* SrYCuSe3 (space group Cmcm): ML-hybrid DFT (HSE06) electronic permittivity 6.3